Estimated by a model fitted to DFT

Task: estimate the surrogate HSE06 result for a V_{O}-P_{O} pair in monoclinic zirconia (remark: shallow levels aren't counted).
Answer: transition level (+5/+3) below E_c 3.1 eV

Task: estimate the ML-predicted HSE06 result for a P_{N}-O_{N} pair in w-aluminum nitride (remark: shallow levels aren't counted).
Answer: triple donor level (+3/+2) below E_c 5.5 eV

Task: estimate the estimated HSE06 result for a Cr_{i}-S_{O} pair in HZO (HfZrO4) (Pc, no. 7) (modeled as an ordered alloy) (remark: shallow levels aren't counted).
Answer: transition level (+8/+7) below E_c 4.9 eV

Q: What does surrogate HSE06 give for a Ge_{Y}-Ga_{Y} pair in C-type yttrium oxide (remark: shallow levels aren't counted)?
A: The triple acceptor level (-2/-3) below E_c is 0.53 eV.

Q: What does ML-HSE06 give for Zn on Al's site next to a vacancy of Al in zinc-blende AlAs (F-43m) (remark: shallow levels aren't counted)?
A: The transition level (-3/-4) below E_c is 0.11 eV.

Task: estimate the ML-predicted HSE06 result for a P_{Si}-I_{Si} pair in diamond cubic silicon (Fd-3m, no. 227) (remark: shallow levels aren't counted).
Answer: donor level (+1/0) below E_c 0.25 eV

Q: What does ML-estimated HSE06 give for Hf on B's site next to P on N's site in h-BN (P63/mmc) (remark: shallow levels aren't counted)?
A: The transition level (+1/-1) below E_c is 2.02 eV.

Task: estimate the ML-predicted HSE06 result for a Sr_{Sn}-Ga_{Sn} pair in tetragonal tin monoxide (remark: shallow levels aren't counted).
Answer: acceptor level (0/-1) below E_c 0.4 eV

Task: estimate the surrogate HSE06 result for a Hf_{Ga}-As_{O} pair in monoclinic gallium oxide (remark: shallow levels aren't counted).
Answer: donor level (+1/0) below E_c 2.03 eV

Task: estimate the ML-predicted HSE06 result for Hf on Sr's site next to Ta on Sr's site in tetragonal SrTiO3 (I4/mcm) (remark: shallow levels aren't counted).
Answer: transition level (+4/+3) below E_c 0.4 eV

Q: What does estimated HSE06 give for K on Ti's site next to interstitial N in anatase TiO2 (I41/amd) (remark: shallow levels aren't counted)?
A: The transition level (-3/-4) below E_c is 0.73 eV.

Q: What does surrogate HSE06 give for C on N's site next to interstitial Cr in wurtzite GaN (P63mc) (remark: shallow levels aren't counted)?
A: The double donor level (+2/+1) below E_c is 2.17 eV.